According to ML-r2SCAN + spin-orbit coupling, Si12F8CuN5S2 (No. 2) has a r2SCAN gap with the coupling of 1.66 eV.
At the ML-DD-RSH-CAM level, In-site Hf in ordered InAs0.75P0.25 (No. 25) (remark: further charges may be stable) shows a transition level below conduction band (0/-1) of 0.01 eV.
According to ML-hybrid DFT (HSE06), Na5LiAl2NHSe5 (No. 4) has a predicted least direct gap of 3.40 eV.
According to ML-hybrid DFT (HSE06), CdIn2GeN4 (No. 121) has a reflectance below the gap of 0.189.